Estimates, from a fitted model

# ML-estimated bandgap [eV]; ML-estimated formation enthalpy [eV/atom]; ML-estimated highest optical mode frequency [cm⁻¹]; ML-estimated thermal conductivity [W/(m K)]; ML-estimated ion-clamped dielectric constant
Zn0.9Pd0.1GeP2, 1.50 -0.27 399 9.1 11
Ca2Sb2S7, 1.97 -1.0 391 1.19 6.4
Rb2PbBr6, 2.16 -1.3 191 0.448 3.6
Ga0.52Sn0.48, 0.54 -0.02 189 18.9 28
GaAs0.99N0.01, 1.31 -0.40 323 22.2 11
CaCuSeF (P4/nmm), 2.92 -2.2 333 1.67 5.3
Ba3Cr4O9, 2.36 -2.7 673 3.15 4.4
SnS0.05Se0.95, 0.87 -0.45 204 1.29 17
Al6.3Ga0.7Sb3As4, 1.58 -0.42 379 10.3 9
chalcopyrite CdSnSb2, 0.10 -0.05 191 3.48 17
SrSb0.1C1.9, 2.49 -0.19 1922 3.55 3.9
Bi17P5Pd5O43, 1.87 -1.6 980 1.53 4.8
Ca0.78Hg0.22Te, 1.85 -1.4 197 0.88 7.6
Cd0.7Zn0.3S, 2.68 -0.8 319 5.6 5.1
BaO11Sb2V2, 2.38 -2.2 980 2.67 3.8
Ba2As1.65Sb0.35Se5, 1.41 -1.1 285 0.52 7.7
Nb0.75Ta1.25PtSe7, 0.61 -0.69 287 2.75 15
Al0.86Ga0.14N, 5.50 -1.5 797 23.9 4.3
RbMg2B3O7, 6.63 -2.8 1464 2.90 2.4
TlBiO2, 2.11 -1.0 498 1.86 6.4
Al0.23La0.77N, 2.01 -1.6 689 2.55 7.4
As2CaO7Sr (P-1), 4.91 -2.4 946 2.10 3.0
Rb0.8Na0.2AuCl3, 1.61 -1.1 344 0.63 6.0
ordered Ga0.5Al0.5Te (I4/mcm), 1.18 -0.49 365 1.68 10